Surrogate-model predictions

N$_{\mathrm{i}}$ migration in hafnium(IV) oxide (space group No. 14) (monoclinic, q = -1) was studied in surrogate r²SCAN, where its migration barrier equals 1.97 eV.
The (Ga$_{\mathrm{N}}$–Hf$_{\mathrm{Al}}$) defect complex in aluminium nitride was studied in ML-HSE06 (remark: shallow levels aren't counted), where its donor level (0/+) above E$_v$ equals 2.86 eV.
Within ML-predicted HSE06, the (La$_{\mathrm{Zr}}$–O$_{\mathrm{i}}$) defect complex in monoclinic zirconium(IV) oxide (remark: shallow levels aren't counted) is found to have a double donor level (+/2+) above E$_v$ of 0.56 eV.
The (Si$_{\mathrm{N}}$–Mn$_{\mathrm{i}}$) defect complex in β-trisilicon tetranitride was studied in surrogate HSE06, where its binding energy of the complex (isolated defects minus complex) for Si$_{\mathrm{N}}^{-}$ + Mn$_{\mathrm{i}}^{0}$ → (Si$_{\mathrm{N}}$-Mn$_{\mathrm{i}}$)$^{-}$ equals 0.93 eV.